Neural-network predictions (not calculations):

Q: What does ML-r2SCAN+rVV10 give for C24H34N2O2Ge2 (space group P-1, no. 2)?
A: The energy offset between the first and second valence bands is 0.05 eV.

Q: What does ML-r2SCAN meta-GGA give for SrSn2F6 (space group C2/c)?
A: The energy offset between the first and second valence bands is 0.16 eV.

Q: What does ML-r2SCAN+rVV10 give for P16H8F6O2 (space group P21/c)?
A: The energy offset between the first and second valence bands is 0.01 eV.

Q: What does ML-r2SCAN+rVV10 give for Ca2Cd4HgSb5As (space group R-3m, no. 166)?
A: The energy offset between the first and second valence bands is 0.00 eV.

Q: What does ML-r2SCAN meta-GGA give for Na6Mo10O33 (space group P-1, no. 2)?
A: The energy offset between the first and second valence bands is 0.00 eV.

Task: estimate the ML-r2SCAN meta-GGA result for Ag3YCl6 (space group R-3, no. 148).
Answer: energy offset between the first and second valence bands 0.00 eV

Task: estimate the ML-r2SCAN meta-GGA result for NH4PbBr3 (space group R3, no. 146).
Answer: energy offset between the first and second valence bands 1.13 eV

Task: estimate the ML-r2SCAN+rVV10 result for Mg2CaSe3 (space group P-3m1, no. 164).
Answer: energy offset between the first and second valence bands 0.00 eV

Q: What does ML-r2SCAN meta-GGA give for LiCo5S8 (space group C2/m)?
A: The energy offset between the first and second valence bands is 0.11 eV.

Q: What does ML-r2SCAN+rVV10 give for Rb3LiGaSbCl12 (space group P-1, no. 2)?
A: The energy offset between the first and second valence bands is 0.02 eV.

Task: estimate the ML-r2SCAN meta-GGA result for Ba3Sr2CaW6O24 (space group P3m1, no. 156).
Answer: energy offset between the first and second valence bands 0.00 eV

Task: estimate the ML-r2SCAN meta-GGA result for CsRbPb2Cl6 (space group Amm2, no. 38).
Answer: energy offset between the first and second valence bands 1.22 eV

Q: What does ML-r2SCAN+rVV10 give for HgGaYSe4 (space group P21)?
A: The energy offset between the first and second valence bands is 0.03 eV.

Q: What does ML-r2SCAN meta-GGA give for Ba3GeH2 (space group Cmcm, no. 63)?
A: The energy offset between the first and second valence bands is 0.02 eV.

Task: estimate the ML-r2SCAN meta-GGA result for KRbAgRhF6 (space group Imm2, no. 44).
Answer: energy offset between the first and second valence bands 0.01 eV

Task: estimate the ML-r2SCAN+rVV10 result for C10H8N2O4Zn (space group P-1, no. 2).
Answer: energy offset between the first and second valence bands 0.03 eV